Machine-learning estimates, not calculations

estimated r²SCAN+rVV10 gives orthorhombic Ru₄Si₃(001) deposited on cubic ZrMo₂(100) a W_sep of 4.94 J/m2.
estimated r²SCAN+rVV10 gives fcc Pb(111) deposited on tetragonal KN₃(100) (remark: this method failed a lab check: work of separation) a W_sep of 0.26 J/m2.
estimated r²SCAN+rVV10 gives orthorhombic HfSi₂(010) deposited on cubic AgCl(100) (remark: this method failed a lab check: work of separation) a W_sep of 1.88 J/m2.
estimated r²SCAN+rVV10 predicts that C15 YRh₂(110) deposited on tetragonal Nb₃B₂(110) has a W_sep of 4.38 J/m2.
estimated r²SCAN+rVV10 predicts that D022 NbGa₃(001) deposited on trigonal Ti₃O(0001) has a W_sep of 4.12 J/m2.
estimated r²SCAN+rVV10 gives orthorhombic LaGaO₃(110) deposited on hexagonal AlN(112̄0) a W_sep of 2.19 J/m2.
estimated r²SCAN+rVV10 gives Cmcm KCuO2(110) on I-42d CuInS2(101) a W_sep of 0.61 J/m2.
estimated r²SCAN+rVV10 gives trigonal Ag₂F(101̄0) deposited on tetragonal SnO₂(101) (remark: this method failed a lab check: work of separation) a W_sep of 1.64 J/m2.
estimated r²SCAN+rVV10 gives I4/mmm Sr4As2O(001) on P2/c MgWO4(110) a W_sep of 1.03 J/m2.
estimated r²SCAN+rVV10 gives orthorhombic Pd₃S(111) deposited on WC-type MoP(101̄0) a W_sep of 2.99 J/m2.
estimated r²SCAN+rVV10 gives orthorhombic Li₂PdO₂(001) deposited on tetragonal PbTiO₃(100) a W_sep of 1.67 J/m2.
estimated r²SCAN+rVV10 predicts that Im-3m Ta(110) on R-3m RbErO2(10-14) (remark: this method failed a lab check: work of separation) has a W_sep of 1.37 J/m2.